Estimated by a model fitted to DFT

1. monoclinic hafnium dioxide, Sr substitutional on Hf neighboring a Mo substitutional on Hf: estimated HSE pairing energy for n-type limit, EF = Ec (positive means attraction) -0.58 eV
2. c-indium sesquioxide, Sb substitutional on In neighboring a Mg substitutional on In: estimated HSE pairing energy for neutral pair from neutral constituents (positive means attraction) 2.69 eV
3. zinc blende gallium(III) arsenide, Si substitutional on Ga neighboring an Al substitutional on Ga: ML-predicted HSE pairing energy for Al_{Ga}^0 + Si_{Ga}^+ ⇌ (Al_{Ga}-Si_{Ga})^+ (positive means attraction) -0.02 eV
4. GaN in P63mc, Se migration by the interstitial mechanism, wurtzite, charge -2: ML-predicted HSE migration barrier 1.33 eV
5. zinc blende SiGe in F-43m, cubic, O at an interstitial site neighboring an Al substitutional on Si, atomically ordered alloy: ML-HSE pairing energy for neutral pair from neutral constituents (positive means attraction) 0.17 eV
6. gallia (Ga2O3) in C2/m, monoclinic, diffusion of interstitial Sc, β-phase, triply positive: surrogate r²SCAN migration barrier 0.82 eV
7. β-Si3N4 in P63/m, C on N's site next to In on Si's site: estimated HSE (remark: shallow levels aren't counted) charge-state transition level (2+/+) referenced to the VBM 0.34 eV
8. tetragonal strontium titanium oxide, Zn substitutional on Sr neighboring a Mg substitutional on Sr: surrogate HSE pairing energy for Mg_{Sr}^0 + Zn_{Sr}^+ + h⁺ ⇌ (Mg_{Sr}-Zn_{Sr})^2+ (positive means attraction) 0.12 eV
9. c-boron nitride, F at an interstitial site neighboring a Zn substitutional on B: estimated HSE (remark: shallow levels aren't counted) charge-state transition level (0/−) referenced to the VBM 2.03 eV
10. sphalerite (zinc(II) sulfide), Na at an interstitial site neighboring a Ba substitutional on Zn: surrogate HSE pairing energy for p-type limit, EF = Ev (positive means attraction) 0.18 eV
11. wurtzite AlN in P63mc, Li on Al's site next to Lu on Al's site: ML-predicted HSE pairing energy for p-type limit, EF = Ev (positive means attraction) 0.56 eV
12. B1 magnesia, Sn substitutional on Mg neighboring a B substitutional on Mg: ML-predicted HSE pairing energy for B_{Mg}^+ + Sn_{Mg}^2+ ⇌ (B_{Mg}-Sn_{Mg})^3+ (positive means attraction) 0.01 eV
13. cubic diamond (carbon), Mn at an interstitial site neighboring substitutional Pd: ML-predicted HSE pairing energy for Pd_{C}^- + Mn_{i}^+ ⇌ (Pd_{C}-Mn_{i})^0 (positive means attraction) 4.29 eV
14. InGaAs2 in P-4m2, tetragonal, diffusion of interstitial Lu, ordered zinc-blende, singly positive: ML-r²SCAN migration barrier 1.12 eV
15. indium gallium zinc oxide (InGaZnO4) in P2/m, monoclinic, vacant In site neighboring a Zr substitutional on In, atomically ordered alloy: surrogate HSE pairing energy for p-type limit, EF = Ev (positive means attraction) 0.49 eV
16. HfZrO4 in Pc, Cd on Hf's site next to a vacancy of Zr, an ordered alloy: ML-estimated HSE (remark: shallow levels aren't counted) charge-state transition level (4−/6−) referenced to the VBM 2.32 eV
17. zircon-type hafnium orthosilicate, S substitutional on O neighboring an In substitutional on Si: ML-estimated HSE (remark: shallow levels aren't counted) charge-state transition level (5+/3+) referenced to the VBM 0.49 eV
18. quartz (silicon dioxide) in P3221, trigonal, Cu at an interstitial site neighboring a Zn substitutional on Si: ML-predicted HSE pairing energy for n-type limit, EF = Ec (positive means attraction) -0.28 eV
19. cubic Y2O3 in Ia-3, N on O's site next to N on O's site: ML-predicted HSE pairing energy for neutral pair from neutral constituents (positive means attraction) 0.96 eV
20. zinc(II) selenide (ZnSe) in F-43m, cubic, diffusion of interstitial Au, zinc-blende, singly positive: ML-HSE migration barrier 0.47 eV
21. cadmium(II) telluride (CdTe) in F-43m, cubic, diffusion of Cd-site Sn via Cd vacancies, zinc-blende, doubly negative: surrogate r²SCAN migration barrier 1.35 eV
22. diamond cubic elemental silicon, substitutional Pd neighboring substitutional As: ML-predicted HSE (remark: shallow levels aren't counted) charge-state transition level (+/0) referenced to the VBM 0.55 eV
23. diamond-cubic germanium in Fd-3m, cubic, substitutional Sb neighboring substitutional Pt: ML-estimated HSE pairing energy for n-type limit, EF = Ec (positive means attraction) 0.71 eV
24. 3C-carborundum, Na substitutional on Si neighboring an Au substitutional on Si: surrogate HSE pairing energy for Au_{Si}^0 + Na_{Si}^+ ⇌ (Au_{Si}-Na_{Si})^+ (positive means attraction) 0.68 eV
25. monoclinic ZrO2 in P21/c, Fe on Zr's site next to N on O's site: surrogate HSE pairing energy for Fe_{Zr}^0 + N_{O}^4+ ⇌ (Fe_{Zr}-N_{O})^4+ (positive means attraction) 1.61 eV
26. alpha-Al2O3 in R-3c, Ga on Al's site next to P on O's site: ML-HSE pairing energy for Ga_{Al}^0 + P_{O}^3+ ⇌ (Ga_{Al}-P_{O})^3+ (positive means attraction) 0.56 eV
27. cubic indium(III) phosphide in F-43m, cubic, F at an interstitial site neighboring a Si substitutional on In: surrogate HSE (remark: shallow levels aren't counted) charge-state transition level (2+/0) referenced to the VBM 0.08 eV
28. cassiterite (stannic oxide), Co at an interstitial site neighboring a Zr substitutional on Sn: ML-HSE pairing energy for Zr_{Sn}^0 + Co_{i}^3+ ⇌ (Zr_{Sn}-Co_{i})^3+ (positive means attraction) 0.36 eV
29. rutile GeO2 in P42/mnm, N on O's site next to interstitial Cu: ML-HSE (remark: shallow levels aren't counted) charge-state transition level (3+/2+) referenced to the VBM 0.18 eV
30. calcium difluoride (CaF2) in Fm-3m, cubic, F self-interstitial neighboring a Cl substitutional on F: estimated HSE pairing energy for Cl_{F}^2+ + F_{i}^0 ⇌ (Cl_{F}-F_{i})^2+ (positive means attraction) 1.82 eV
31. 2H-tungsten(IV) selenide, N substitutional on Se neighboring a F substitutional on Se: surrogate HSE pairing energy for neutral pair from neutral constituents (positive means attraction) 1.29 eV
32. zinc blende gallium(III) antimonide, Zr substitutional on Ga neighboring a Cu substitutional on Ga: ML-HSE pairing energy for EF = Ev + Eg/2 (positive means attraction) 0.48 eV